# Approximate values from a learned model

ML-r2SCAN run on La3V gate electrode on a-HfO2 (remark: a learned potential made the glass; this method failed a lab check) finished: effective work function = 3.30 eV
ML-r²SCAN+rVV10 run on In0.26Ge0.23Te0.51 glass (remark: a learned potential made the glass) finished: formation energy = -0.16 eV/atom
ML-r²SCAN with HSE06 band edges run on CrP2 contact to α-Ga2O3(0001) (remark: this method failed a lab check) finished: electron barrier = 1.62 eV
an ML model of the study of adsorption in HSE06 (starting from r²SCAN+rVV10's structures) run on ZrNb5C6 (C2/m), (001) face finished: adsorption energy of O by HSE06 = -0.31 eV
ML-r²SCAN+rVV10 run on Sr4Te2SeS (P2/m) finished: hole mass = 0.68 m_e
ML-r²SCAN+rVV10 run on NbPdSe5 in bilayer form (remark: this method failed a lab check) finished: work of separation = 0.370 J/m²
ML-RPBE run on Ta2VAu2 (I4/mmm), (100) face finished: adsorption energy of H by RPBE = -0.65 eV
ML-r2SCAN run on DyPt2V2 (I4/mmm) (remark: 4f levels left out) finished: estimated band gap = 0.00 eV